## amorphous BaO–SiO2 (64 mol% BaO, 36 mol% SiO2)
ML-r2SCAN results
remark: a learned potential made the glass
static dielectric constant: 13

## amorphous Zr72Te22Ge6 oxide
ML-r2SCAN results
remark: a learned potential made the glass
static dielectric constant: 20

## amorphous In61Se39
ML-r2SCAN results
remark: a learned potential made the glass
static dielectric constant: 29

## amorphous InO0.07N0.95
ML-r2SCAN results
remark: a learned potential made the glass
static dielectric constant: 19